Surrogate-model predictions

wurtzite AlN, As_N-H_i complex
functional: ML-estimated HSE06
remark: shallow levels aren't counted
+1/-1 charge-state transition energy above the VBM: 3.37 eV

ceria (CeO2), substitutional Si on the O sublattice beside C in place of one Ce atom
functional: ML-HSE06
remark: shallow levels aren't counted
E(+4/+2) − E_VBM: 2.14 eV

α-Al2O3, Sc at a site normally held by Al immediately neighbouring Be at a site normally held by Al
functional: surrogate HSE06
remark: shallow levels aren't counted
(+2/+1) level measured from the valence band maximum: 0.32 eV

monoclinic HfO2, Al in place of one Hf atom paired with an extra, interstitial O atom
functional: estimated HSE06
remark: shallow levels aren't counted
transition level above valence band (0/-1): 1.48 eV

HfZrO4 (Pc), Mg_Hf substitutional defect directly beside the Fe-on-Zr substitution, an ordered alloy
functional: ML-HSE06
remark: shallow levels aren't counted
0/-1 level relative to the VBM: 1.19 eV

wurtzite GaN, substitutional Sr on the Ga site paired with a vacant Ga site at nearest-neighbour distance
functional: ML-predicted HSE06
remark: shallow levels aren't counted
transition level for 0/-1 relative to the VBM: 1.58 eV

silicon, Ag on Si's site next to Se on Si's site
functional: estimated HSE06
remark: shallow levels aren't counted
thermodynamic 0/-1 level above the valence band: 0.96 eV

4H-SiC, hydrogen interstitial beside chromium replacing a carbon atom
functional: surrogate HSE06
remark: shallow levels aren't counted
ε(+3/+1) − E_V: 0.52 eV